Read every value below as a machine-learned estimate of what the stated method would give, not as a calculation or measurement. Some random noise has been added.

For one N atom in place of a host Si atom at the interface between In0.9P0.1O1.6 and Si(001) (remark: an idealized interface; a learned potential made the glass), the segregation energy expected from estimated r2SCAN is -2.4 eV.
For the segregation energy (final minus initial energy as the dopant leaves the semiconductor interior for the best interface site) of W at an interstitial site at an interface site in the Be/Si(110) stack (remark: an idealized interface), estimated r2SCAN yields -2.52 eV.
Within the estimated r2SCAN approximation, the interfacial segregation energy (energy at the preferred interface site, taking the semiconductor interior as zero) for Ti at an interstitial site sitting between the Er film and the Si(001) surface (remark: an idealized interface) takes the value about -1.3 eV.
The value we adopt for the estimated r2SCAN energy of segregation (dopant at the optimal interface site minus dopant in the semiconductor) of the Mn_i defect at the interface that Ge(110) forms with Ni2Ge (remark: an idealized interface) is -3.1 eV.
The bulk-to-interface segregation energy that estimated r2SCAN assigns to interstitial Sc where ErAu meets SiGe(110) (remark: an idealized interface) is -2.2 eV.
At the estimated r2SCAN level, the segregation energy (final minus initial energy as the dopant leaves the semiconductor interior for the best interface site) for Zn at a site normally held by Si at the plane of contact between Hf2Au and SiGe(110) (remark: an idealized interface) is -1.67 eV.
Within the estimated r2SCAN approximation, the segregation energy (negative when the best interface site is more stable than a site inside the semiconductor) for the PdGe (MnP type)/Ge(001) heterointerface hosting Be on the Ge sublattice (remark: an idealized interface) takes the value -0.6 eV.
The estimated r2SCAN data give the dopant segregation energy (best interface site relative to the semiconductor interior, negative if the interface is preferred) for an extra C atom between lattice sites sitting between the HfGe2 (C49) film and the Si(001) surface (remark: an idealized interface) as -2.35 eV.
